Machine-learning estimates for possibly hypothetical materials

rhombohedral Ca5Y2 (R-3m, No. 166) | ML-r2SCAN | resistivity times mean free path along best axis: 35.1 ×10⁻¹⁶ Ω m²
interface of GaAs with In0.3125Al0.6875As0.9375P0.0625, coherently strained to (110)-oriented AlP0.8125Sb0.1875 | ML-HSE06+SOC | estimated second layer's gap: 1.42 eV
triclinic Ag2HBr4 (P-1, No. 2) | ML-r²SCAN+rVV10 | permittivity at 633 nm (ε2): 1.2
orthorhombic Cu2SnIn (Pmmn, No. 59) | ML-r²SCAN+rVV10 | volume: 18.0 Å³/atom
orthorhombic PuRhB4 (Pbam, No. 55) | ML-r2SCAN | Young's modulus: 389 GPa
tetragonal Ra2AgInO4 (P4/mmm, No. 123) | ML-r2SCAN | distance to the next valence band: 0.079 eV
monoclinic Na3Sm2InO6 (C2/m, No. 12) | ML-r2SCAN | electron density of states mass: 0.42 m_e
trigonal PbRu2O6 (P-31m, No. 162) | ML-r2SCAN | vibrational free energy (200 K): 51.4 meV/atom
P4/nmm WO3(001) on Cmce Bi2TeO6(010) | ML-r²SCAN+rVV10 | interface dipole: -0.19 eV
orthorhombic Fe3Ni3IrPd4Pt (Pmm2, No. 25) | ML-r2SCAN | formation energy with spin-orbit coupling: -0.11 eV/atom
Ag3NbS2Se2 (R-3m), at 300 K | ML-r²SCAN+rVV10 | median free path (heat carriers): 35.0 nm
rhombohedral barium hexafluorostannate (BaSnF6) (R-3, No. 148), calculated at 300 K | ML-r2SCAN | isochoric heat capacity: 2.44 MJ/(m³ K)
cubic Sr2YAsO6 (Fm-3m, No. 225) | ML-PBEsol+U | total infrared intensity: 8474 km/mol
orthorhombic Sm3AlS6 (Cmc21, No. 36), substitutional P on the S site | ML-r²SCAN, against HSE06's band edges (remark: 4f levels left out) | defect's deepest level, from the nearer band edge: 1.14 eV
Zn2SnGeP4 (I-4) | ML-r²SCAN shifted to the HSE06 gap | refractive index at 589 nm (across c): 3.63
monoclinic LaTiMn2O7 (C2, No. 5) | ML-r²SCAN+U | magnetisation: 0.594 T